compound & symmetry & case & theory & remark & result \\
\hline
Mn1 Se4 Ta1 & P2/m & - & ML-r2SCAN+rVV10 & - & E$_{f}$ -0.79 eV per atom \\
Ba2GaO3F & P4/nmm & F vacancy, in the growth that favours it most & ML-r2SCAN with HSE06 band edges & further charges may be stable & formation energy (E$_{F}$ = E$_{g}$/2) -0.19 eV \\
a-Ge$_{0.7}$Hf$_{0.3}$O$_{1.71}$N$_{0.19}$/Ge interface & - & - & ML-r2SCAN with hybrid band edges & a learned potential made the glass; this method failed a lab check & conduction band discontinuity ΔE$_{c}$ (positive if higher in Ge$_{0.7}$Hf$_{0.3}$O$_{1.71}$N$_{0.19}$) 1.63 eV \\
Y$_{2}$C(10$\bar{1}$4)/AlInN$_{2}$(010) [wurtzite (10-10)] contact & - & - & ML-r2SCAN+rVV10 with HSE06 band edges & this method failed a lab check & E$_{c}$ − E$_{F}$ at the interface 0.48 eV \\
In$_{0.375}$Al$_{0.0625}$Ga$_{0.5625}$P/GaAsSb (Sb fraction 0.9375) (substrate: InAs(001)) & - & - & ML-HSE06 + spin-orbit coupling & this method failed a lab check & valence band discontinuity ΔE$_{v}$ (positive if higher in In$_{0.375}$Al$_{0.0625}$Ga$_{0.5625}$P) -0.60 eV \\
Ag1 In1 Mg2 Se4 & Cm & aluminum at the magnesium position & ML-r2SCAN+rVV10 with HSE06 band edges & further charges may be stable & transition level ε(1+/0) measured from the VBM 1.08 eV \\
Zr3Ru7O20 & Cmmm & (010) surface, from the bulk band edges & ML-HSE06 & - & VBM depth below vacuum 6.90 eV \\
CaGa$_{2}$O$_{4}$ (calcium gallate) & Pnma & cobalt at the gallium position & an ML model of the study of a defect (r2SCAN, against HSE06's band edges) & further charges may be stable & defect formation enthalpy at mid-gap E$_{F}$ under the growth conditions most favourable to the defect 0.25 eV \\